Estimated by a model fitted to DFT

Formula	Symmetry	System	Theory	Remark	Transition level above valence band (-2/-3) [eV]
monoclinic hafnium(IV) oxide	No. 14	(Crᵢ + Lu_Hf) complex	surrogate DFT-HSE06	shallow levels aren't counted	5.67